crystal; symmetry; system; theory; remark; result
SiO2(100) surface; No. 92; from the bulk band edges; ML-r2SCAN meta-GGA; -; ionization energy 8.97 eV
Ni4Sc3Te2; No. 194; -; ML-r2SCAN meta-GGA; -; shear modulus 38.2 GPa
Rh7H5; Immm; -; ML-r2SCAN meta-GGA; -; energy of formation 0.03 eV/atom
In(101) on Ni2Si(101) (Co2Si structure); -; -; ML-r2SCAN+rVV10; this method failed a lab check; work of separation 2.21 J/m²